Machine-learning estimates, not calculations

At the estimated r2SCAN+rVV10 level, ZrSi2(001) on a MnIr(110) substrate shows a work of separation of 3.9 J/m². According to estimated r2SCAN+rVV10, P6/mmm YSi2(10-10) on P-6m2 WC(11-20) has a work of separation of 3.4 J/m². At the estimated r2SCAN+rVV10 level, Cd(0001) on a MgB7(001) substrate (remark: this method failed a lab check: work of separation) shows a work of separation of 1.6 J/m². According to estimated r2SCAN+rVV10, ZrTe2(0001) on a MnAs(10-11) substrate has a work of separation of 0.7 J/m². According to estimated r2SCAN+rVV10, PtSi(011) on a Ge4As2Te7(0001) substrate (remark: this method failed a lab check: work of separation) has a work of separation of 0.7 J/m². At the estimated r2SCAN+rVV10 level, BaZnF4(010) on a Ca2AsI(10-14) substrate shows a work of separation of 0.7 J/m². At the estimated r2SCAN+rVV10 level, LiPb(11-20) on a Ti6O(0001) substrate shows a work of separation of 2.3 J/m². At the estimated r2SCAN+rVV10 level, GaSb(111)A on a PbS(111) substrate shows a work of separation of 0.5 J/m². According to estimated r2SCAN+rVV10, Pm-3m TmTl(110) on Fd-3m LuRh2(111) has a work of separation of 3.3 J/m². At the estimated r2SCAN+rVV10 level, SiTe2(10-10) on a TaN(10-10) (P-62m) substrate shows a work of separation of 2.3 J/m². At the estimated r2SCAN+rVV10 level, P21/m TaSe3(10-2) on Fm-3m KI(100) (remark: this method failed a lab check: work of separation) shows a work of separation of 0.2 J/m². According to estimated r2SCAN+rVV10, Fm-3m Ir(110) on I4/mcm Hf2Ge(112) has a work of separation of 5.5 J/m².